Calculated results with some random noise added

Task: estimate the approximate DFT-HSE06 result for Ba on Hf's site next to a vacancy of O in monoclinic HfO2 (space group P21/c) (remark: the host may rearrange around Ba_Hf–v_O(+2); a lower state of Ba_Hf–v_O(+2) may be missing; the host may rearrange around Ba_Hf(0)).
Answer: complex binding energy (energy cost of separating the pair) for Ba_Hf× + V_O•• ⇌ (Ba_Hf–V_O)•• 1.53 eV